Rough figures, taken from calculations and perturbed at random.

The approximate r2SCAN strongest segregation energy for Pt in Co at 900 K is -0.79 eV.
The approximate r²SCAN+rVV10 with HSE06 band edges data give the conduction band lineup (top layer measured from the bottom layer) for a bilayer with BiITe on top of WS2 as -1.24 eV.
For the Sn_Si–Pt_Si pair in diamond cubic silicon (Fd-3m, cubic), the approximate HSE06 (2+/+) charge transition level above the VBM is about -0.2 eV.
Within the approximate r²SCAN+rVV10 with HSE06 band edges approximation, the valence band lineup (bottom layer measured from the top layer) for a bilayer with MoSTe on top of phosphorene (remark: this method failed a lab check: barrier for holes) takes the value about -0.35 eV.
What does approximate HSE06 give for the highest TS energy among impurity hops of V_O-mediated N_O diffusion in β-gallium oxide (1- charge state)? about 3.86 eV.
For C on N's site next to Li on Al's site in wurtzite AlN (P63mc) (remark: C_N–Li_Al can rearrange into a lower defect), approximate r2SCAN gives the minimum energy found with respect to the nearest pair for charge -3 and defect–defect distance 4.37 Å as -1.01 eV.
Applied to P_Si at the a-Ni0.50Si0.50/Si contact (plane 2, site 2, 4 Si neighbours, sample 2), approximate HSE06 (VASP, unrelaxed, k points: 2) gives the electron SBH shift as -0.61 eV.
The value we adopt for the approximate r2SCAN interfacial segregation energy relative to bulk In0.5Al0.5As of Te substituting for As or P at the In0.5Al0.5As/InP(001) interface (2D concentration of 1.43×10¹⁴ atoms per cm²) is about -0.14 eV.
Approximate HSE06 | an interstitial hydrogen impurity at the film-substrate interface of GaP on Si(001) (2D concentration of 1.69×10¹⁴ atoms per cm²) | energy of an interstitial in Si away from the interface, relative to the main interface site | 0.1 eV
For Al substituting for Si on the film side of the interface between Si and amorphous Ti0.50Si0.50 (sample 2, site 5, coordinated by 6 Ti and 3 Si), the approximate HSE06 + SOC segregation energy with respect to a bulk site is about -0.78 eV.
For a bilayer with MoxW1−xSe2 (x = 0.75) on top of HfSeS, we find the approximate r²SCAN+rVV10 with HSE06 band edges conduction band lineup (top layer measured from the bottom layer) to be 0.9 eV.
The approximate dielectric-dependent hybrid + SOC functional places the valence band lineup (first layer measured from the second layer) for Sr0.5Pb0.5TiO3/KNbO3 on KNbO3(001) at 0.9 eV.
